Surrogate-model predictions

Within ML-r²SCAN+rVV10, Pm-3m ErMg(100) on P4/mmm MnIr(112) is found to have a work of separation of 3.5 J/m².
Within ML-r²SCAN+rVV10, Ti₂O(0001)/AlAs(111)A (remark: this method failed a lab check: work of separation) is found to have a work of separation of 2.93 J/m².
Hf(0001)/Ni₂Si(101) was studied in ML-r²SCAN+rVV10, where its work of separation equals 4.61 J/m².
Within ML-r²SCAN+rVV10, FeNi₃(111)/Ti₃O(0001) is found to have a work of separation of 5.33 J/m².
Ca(110)/Cs₂S₃(010) was studied in ML-r²SCAN+rVV10 (remark: this method failed a lab check: work of separation), where its work of separation equals 0.84 J/m².
TaS₂(0001)/Rb₂HgO₂(001) was studied in ML-r²SCAN+rVV10 (remark: this method failed a lab check: work of separation), where its work of separation equals 0.4 J/m².
Within ML-r²SCAN+rVV10, F-43m BeTe(100) on R-3m NaLuS2(10-14) is found to have a work of separation of 0.92 J/m².
Within ML-r²SCAN+rVV10, TaIr₃(110)/Bi₂SiO₅(110) (remark: this method failed a lab check: work of separation) is found to have a work of separation of 2.97 J/m².
K(110)/HoRh(110) was studied in ML-r²SCAN+rVV10, where its work of separation equals 0.82 J/m².
AlB2-type YSi₂(112̄0)/TaO₂(110) was studied in ML-r²SCAN+rVV10, where its work of separation equals 1.47 J/m².
Within ML-r²SCAN+rVV10, SrMnO₃(110)/Mg₂Si(110) is found to have a work of separation of 2.03 J/m².
Within ML-r²SCAN+rVV10, Fm-3m LaS(100) on P4/nmm LaSF(001) (remark: this method failed a lab check: work of separation) is found to have a work of separation of 1.49 J/m².